These calculated values have been blurred a little, so none is exact

Mg migration by the vacancy mechanism in ZnS [F-43m] (zinc-blende, on Zn's site, paired with a vacancy of Zn, charge -2) was studied in approximate r²SCAN, where its migration barrier (in all three dimensions) equals 1.64 eV.
Within approximate r²SCAN, Cl migration by the interstitial mechanism in Ge [Fd-3m] (diamond-cubic, charge +1) is found to have a migration barrier (in all three dimensions) of 2.08 eV.
Interstitial Si diffusion in bixbyite yttria [Ia-3, No. 206] (charge state 0) was studied in approximate r²SCAN, where its migration barrier (in all three dimensions) equals 1.99 eV.
In migration by the interstitial mechanism in SiGe [F-43m] (ordered zinc-blende, charge +1) was studied in approximate HSE06 (remark: In r2SCAN the search met a form with two or more host atoms on other elements' sites, 1.3 eV under the path's top), where its migration barrier (in all three dimensions) equals 1.47 eV.
Within approximate HSE06, Au migration by the interstitial mechanism in AlAs [F-43m] (zinc-blende, charge +1) is found to have a migration barrier (in all three dimensions) of 0.25 eV.
Interstitial Ar diffusion in θ-aluminum oxide [C2/m, No. 12] (charge state 0) was studied in approximate r²SCAN, where its migration barrier (along [0 1 0]) equals 0.01 eV.
Within approximate HSE06, interstitial Br diffusion in gallium(III) arsenide (charge state -1) is found to have a migration barrier (in all three dimensions) of 1.15 eV.
Within approximate r²SCAN, the Na–vacancy pair moving on the Zn sublattice in zinc(II) selenide (charge state -3) (remark: The guest and the vacancy have formal charges of one sign, so they may repel, and be kept together only by the definition; In r2SCAN a form with the empty site further from the guest, or the host further rearranged, lies up to 0.2 eV below the lowest compact form; The r2SCAN search in 128 sites also met a path whose top is at only about 1.0 eV) is found to have a migration barrier (in all three dimensions) of 0.98 eV.